Within ML-r²SCAN, perovskite ScRhO3 is found to have a speed of sound (transverse waves) of 3.54 km/s.
Ga2VO4(PO4) (Pmc21) was studied in ML-HSE06, where its estimated min. direct gap equals 4.64 eV.
Ca2Si(100) with a Ru(10-11) overlayer was studied in ML-r2SCAN+rVV10 with HSE06 band edges (remark: this method failed a lab check), where its p-SBH equals 0.55 eV.
Ca6CuTe5 (C2/m) was studied in ML-r2SCAN+rVV10 (remark: probably metallic, and in good metals electrons carry most of the heat), where its lower limit of lattice thermal conductivity equals 0.505 W m-1 K-1.
Within ML-r²SCAN, ordered Hf0.5Ti0.5Sc2 (R3m, no. 160) is found to have a vibrational free energy at 100 K of 25.8 meV per atom.
Within ML-r2SCAN+rVV10 shifted to the HSE06 gap, SnP2O3Cl8 (P-1, no. 2) is found to have an estimated absorption onset energy minus bandgap of 0.234 eV.
V3Cr2Sn3PbO12 (C2, no. 5) was studied in ML-r2SCAN+U, where its energy change from FM to the most stable non-FM ordering equals -13 meV per magnetic atom.
La2ScMgPt2 (Ibam) was studied in ML-r²SCAN, where its estimated E_gap with SO coupling equals 0.00 eV.
hafnium tin oxide (HfSnO4) (Cmmm, no. 65) was studied in ML-r²SCAN, where its modulus of hydrostatic compression equals 216 GPa.
BaSr2MgSnGe2Se8 (P-1, no. 2) was studied in ML-HSE06, where its estimated min. direct gap equals 2.00 eV.
Within ML-r²SCAN, TaCo3Zn2 (P4/mmm) is found to have a reflectivity for light of wavelength 550 nm of 52.6 %.
a BaAgP(10-10)/NaTmS2(10-14) stack was studied in ML-r2SCAN+rVV10 with HSE06 band edges (remark: 4f levels left out), where its CBM of BaAgP relative to NaTmS2 equals -0.20 eV.
ScPt(111) on InS(010), coincidence cell 3 was studied in ML-r2SCAN+rVV10, where its shortest interatomic distance across the interface equals 2.40 Å.
Zn2Ga3Cu6 (R-3m) was studied in ML-r²SCAN, where its Fermi-surface rms average of v_F equals 10.8 ×10⁵ m/s.
Within ML-r2SCAN+U, potassium vanadium fluoride (K4VF6) (R-3c, no. 167) (absolute temperature 300 K) is found to have a 90% thermal conductivity accumulation frequency of 153 cm⁻¹.